Surrogate-model predictions

crystal, theory, remark, result
film of Rh(110) on BaMoO4(001), ML-predicted r2SCAN+rVV10, this method failed a lab check: work of separation, work of separation per unit area 1.2 J/m^2
film of SnSe(100) (Pnma) on Pr2O2Se(0001), ML-predicted r2SCAN+rVV10, -, work of separation per unit area 0.5 J/m^2
Ca(001) on W-ended WC(0001) (tungsten carbide structure), ML-predicted r2SCAN+rVV10, "this method has passed no lab check, and failed one on pairs that react", interface separation energy 2.1 J/m^2
film of FeRh(110) on SrHfO3(001), ML-predicted r2SCAN+rVV10, this method failed a lab check: work of separation, work of separation per unit area 1.7 J/m^2